Estimates for ideal, clean interfaces

| formula | method | remark | result |
|---|---|---|---|
| orthorhombic ZrSi(001) on a monoclinic TaSb₂(10-1) substrate | surrogate r2SCAN+rVV10 | - | work per unit area to separate the interface into two free surfaces 1.6 J m⁻² |
| FeSi-type PdGa(100) on a γ-Ni(100) substrate | surrogate r2SCAN+rVV10 | - | work per unit area to separate the interface into two free surfaces 4.06 J m⁻² |
| MgCu2-type YPt₂(100) on a H-phase Ti₂AlN(0001) substrate | surrogate r2SCAN+rVV10 | - | work per unit area to separate the interface into two free surfaces 4.06 J m⁻² |
| Li(110) on Mo-ended Mo3Si(001) (A15 structure) | surrogate r2SCAN+rVV10 | this method has passed no lab check, and failed one on pairs that react | reversible work per unit area to separate the interface into two free surfaces 2.12 J m⁻² |